Machine-learning estimates, not calculations

diamond cubic elemental silicon, substitutional B neighboring a Cl interstitial defect / ML-estimated HSE06 / E_bind (energy cost of separating the pair) for neutral defects 1.84 eV
wurtzite AlN [P63mc], Ag on Al's site next to B on Al's site / ML-HSE06 / E_bind (energy cost of separating the pair) for Ag_Al⁰ + B_Al⁰ ⇌ (Ag_Al–B_Al)⁰ 0.64 eV
zinc-blende gallium monoarsenide [F-43m, No. 216], As-on-Ga antisite neighboring W replacing Ga / ML-predicted HSE06 / E_bind (energy cost of separating the pair) for As_Ga⁰ + W_Ga⁺ ⇌ (As_Ga–W_Ga)⁺ 0.37 eV
HfO2 [Pca21], vacancy of Hf next to interstitial Li / estimated HSE06 / E_bind (energy cost of separating the pair) for n-type limit, EF = Ec 1.87 eV
beta-gallium sesquioxide, As replacing O neighboring a Cl interstitial defect / ML-estimated HSE06 / E_bind (energy cost of separating the pair) for neutral defects 1.26 eV
indium gallium zinc oxide [P2/m, No. 10], Al replacing Zn neighboring Y replacing Ga, long-range-ordered alloy / ML-HSE06 / E_bind (energy cost of separating the pair) for Al_Zn⁺ + Y_Ga⁰ ⇌ (Al_Zn–Y_Ga)⁺ 0.07 eV
wurtzite gallium mononitride [P63mc, No. 186], Mn replacing Ga neighboring W replacing Ga / ML-HSE06 / E_bind (energy cost of separating the pair) for Mn_Ga⁻ + W_Ga⁺ ⇌ (Mn_Ga–W_Ga)⁰ 0.74 eV
MgO [Fm-3m], Ca on Mg's site next to interstitial Li / ML-predicted HSE06 / E_bind (energy cost of separating the pair) for p-type limit, EF = Ev -0.09 eV
4H-carborundum, Mg replacing Si neighboring S replacing C / ML-HSE06 / E_bind (energy cost of separating the pair) for neutral defects 6.18 eV
monoclinic zirconium(IV) oxide, Cr interstitial defect neighboring a Na interstitial defect / ML-estimated HSE06 / E_bind (energy cost of separating the pair) for Cr_i⁻ + Na_i⁰ ⇌ (Cr_i–Na_i)⁻ 0.59 eV
bixbyite In2O3 [Ia-3], vacancy of O next to interstitial Cu / ML-estimated HSE06 / E_bind (energy cost of separating the pair) for v_O²⁺ + Cu_i²⁺ ⇌ (v_O–Cu_i)⁴⁺ -1.16 eV
molybdenite (moly disulfide) [P63/mmc, No. 194], Ge replacing Mo neighboring a F interstitial defect / surrogate HSE06 / E_bind (energy cost of separating the pair) for p-type limit, EF = Ev 0.21 eV
rutile germanium(IV) oxide, Mg replacing Ge neighboring a F interstitial defect / ML-HSE06 / E_bind (energy cost of separating the pair) for Mg_Ge⁻ + F_i⁻ ⇌ (Mg_Ge–F_i)²⁻ 0.79 eV
zinc-blende SiGe [F-43m, No. 216], As replacing Si neighboring S replacing Ge, long-range-ordered alloy / surrogate HSE06 / E_bind (energy cost of separating the pair) for As_Si⁺ + S_Ge⁰ + e⁻ ⇌ (As_Si–S_Ge)⁰ 1.19 eV
θ-aluminum(III) oxide [C2/m, No. 12], B replacing Al neighboring a H interstitial defect / ML-predicted HSE06 / E_bind (energy cost of separating the pair) for B_Al⁰ + H_i⁻ ⇌ (B_Al–H_i)⁻ 0.33 eV
diamond (carbon), substitutional Al neighboring a N interstitial defect / ML-estimated HSE06 / E_bind (energy cost of separating the pair) for n-type limit, EF = Ec -0.14 eV
alpha-quartz silicon(IV) oxide [P3221, No. 154], Cu interstitial defect neighboring a F interstitial defect / estimated HSE06 / E_bind (energy cost of separating the pair) for Cu_i⁻ + F_i⁻ ⇌ (Cu_i–F_i)²⁻ -0.33 eV
tetragonal strontium titanium trioxide, K replacing Ti neighboring a vanadium interstitial defect / ML-estimated HSE06 / E_bind (energy cost of separating the pair) for neutral defects 4.7 eV
zinc-blende ZnSe [F-43m, No. 216], Ca replacing Zn neighboring a Se vacancy defect / surrogate HSE06 / E_bind (energy cost of separating the pair) for n-type limit, EF = Ec 0.64 eV
2H-tungsten(IV) selenide, Ti replacing W neighboring a Cr interstitial defect / estimated HSE06 / E_bind (energy cost of separating the pair) for p-type limit, EF = Ev 1.14 eV
zinc-blende aluminium arsenide [F-43m, No. 216], Si replacing Al neighboring a Ni interstitial defect / ML-predicted HSE06 / E_bind (energy cost of separating the pair) for p-type limit, EF = Ev -0.63 eV
rhombohedral LaAlO3 [R-3c], Ba on Al's site next to Ga on Al's site / surrogate HSE06 / E_bind (energy cost of separating the pair) for Ba_Al²⁺ + Ga_Al⁰ ⇌ (Ba_Al–Ga_Al)²⁺ 0.18 eV
2H-WS2 [P63/mmc], Nb on W's site next to interstitial Fe / estimated HSE06 / E_bind (energy cost of separating the pair) for Nb_W⁻ + Fe_i⁺ ⇌ (Nb_W–Fe_i)⁰ 0.61 eV
Cu2O [Pn-3m], K on Cu's site next to a vacancy of Cu / estimated HSE06 / E_bind (energy cost of separating the pair) for K_Cu⁰ + v_Cu⁻ ⇌ (K_Cu–v_Cu)⁻ 0.6 eV
Si2N2O [Cmc21], C on O's site next to interstitial H / ML-HSE06 / E_bind (energy cost of separating the pair) for C_O²⁻ + H_i⁺ ⇌ (C_O–H_i)⁻ 4.4 eV
wurtzite zinc monoxide [P63mc, No. 186], Al replacing Zn neighboring P replacing O / estimated HSE06 / E_bind (energy cost of separating the pair) for Al_Zn⁺ + P_O⁰ ⇌ (Al_Zn–P_O)⁺ -0.05 eV
ceria (CeO2) [Fm-3m], N on O's site next to a vacancy of O / ML-HSE06 / E_bind (energy cost of separating the pair) for neutral defects 1.6 eV
diamond-cubic germanium, substitutional As neighboring substitutional Cr / ML-estimated HSE06 / E_bind (energy cost of separating the pair) for p-type limit, EF = Ev 0.26 eV
zinc-blende ZnTe, Cl replacing Te neighboring Y replacing Zn / estimated HSE06 / E_bind (energy cost of separating the pair) for Cl_Te⁺ + Y_Zn⁺ ⇌ (Cl_Te–Y_Zn)²⁺ 0.11 eV
hafnium zirconate [Pc, No. 7], Al replacing Hf neighboring Te replacing O, long-range-ordered alloy / ML-HSE06 / E_bind (energy cost of separating the pair) for Al_Hf⁻ + Te_O⁶⁺ ⇌ (Al_Hf–Te_O)⁵⁺ 3.57 eV
α-SnO [P4/nmm], In on Sn's site next to La on Sn's site / ML-HSE06 / E_bind (energy cost of separating the pair) for In_Sn⁻ + La_Sn⁻ ⇌ (In_Sn–La_Sn)²⁻ -0.13 eV
β-trisilicon tetranitride, B replacing Si neighboring C replacing N / estimated HSE06 / E_bind (energy cost of separating the pair) for B_Si⁻ + C_N⁰ ⇌ (B_Si–C_N)⁻ 0.25 eV